Crystal; Symmetry; Case; Theory; Remark; Result
Ba2Bi2O5 (barium bismuth oxide); #14; Sm_Ba, defect formation energy minimized over growth conditions; ML-r2SCAN with HSE06 band edges; further charges may be stable; ΔH_f (E_F = E_VBM + E_g/2) 0.04 eV
Y3In5O12 (yttrium indium oxide); #230; H_i; an ML model of the study of a defect (r2SCAN, against HSE06's band edges, with one trapped carrier's self-interaction removed); further charges may be stable; E_form (mid-gap Fermi level, growth conditions favoring the defect) -0.10 eV
indium borate; #167; Fe_In, defect formation energy minimized over growth conditions; ML-r2SCAN with HSE06 band edges; further charges may be stable; ΔH_f (E_F = E_VBM + E_g/2) 0.50 eV
potassium hexafluorogermanate; #164; O_F, defect formation energy minimized over growth conditions; ML-r2SCAN with HSE06 band edges; further charges may be stable; ΔH_f (E_F = E_VBM + E_g/2) 1.76 eV
Be31ZnC16; I-43m; interstitial H; an ML model of the study of a defect (r2SCAN, against HSE06's band edges); further charges may be stable; E_form (mid-gap Fermi level, growth conditions favoring the defect) 2.88 eV
tellurium dioxide; #19; Sb_Te, defect formation energy minimized over growth conditions; ML-r2SCAN with HSE06 band edges; further charges may be stable; ΔH_f (E_F = E_VBM + E_g/2) 0.54 eV
Ag2InBS4; I-4; Si on B's site, in the growth that favours it most; ML-r2SCAN with HSE06 band edges; further charges may be stable; ΔH_f (E_F = E_VBM + E_g/2) 0.62 eV
Al2Sn(BO3)2F2; #141; H_i, defect formation energy minimized over growth conditions; ML-r2SCAN with HSE06 band edges; further charges may be stable; ΔH_f (E_F = E_VBM + E_g/2) 1.99 eV
Te2Mg; P63mc; In on Mg's site, in the growth that favours it most; ML-r2SCAN+rVV10 with HSE06 band edges; further charges may be stable; ΔH_f (E_F = E_VBM + E_g/2) 0.47 eV
cobalt metagermanate; #11; Co_i, defect formation energy minimized over growth conditions; ML-r2SCAN+rVV10 with HSE06 band edges; further charges may be stable; ΔH_f (E_F = E_VBM + E_g/2) 1.66 eV
AGGS; #82; H_i, defect formation energy minimized over growth conditions; ML-r2SCAN with HSE06 band edges; further charges may be stable; ΔH_f (E_F = E_VBM + E_g/2) 1.37 eV
calcium metasilicate; #14; Mg_Ca, defect formation energy minimized over growth conditions; ML-r2SCAN with HSE06 band edges; further charges may be stable; ΔH_f (E_F = E_VBM + E_g/2) 0.56 eV